compound & space group & theory & predicted band gap [eV] \\
\hline
Mg6VCu2Ru4Pt5 & Pmmm & ML-hybrid DFT (HSE06) & 0.00 \\
monoclinic Au$_2$HfS$_3$ & #12 & ML-GW (G₀W₀@r2SCAN) & 1.56 \\
CdZn4O5 & I-4 & ML-hybrid DFT (HSE06) & 1.93 \\
triclinic Al$_4$PN$_3$ & #1 & ML-hybrid DFT (HSE06) & 3.32 \\
CdGaAlSe4 & I-4 & ML-G0W0 with spin-orbit coupling & 3.07 \\
tetragonal LuPO$_4$ & #141 & ML-HSEsol & 8.16 \\
monoclinic BeV$_2$Si$_{21}$O$_{48}$ & #5 & ML-hybrid DFT (HSE06) & 4.25 \\
orthorhombic Be$_2$AlAsTe$_2$ & #44 & ML-hybrid DFT (HSE06) & 2.25 \\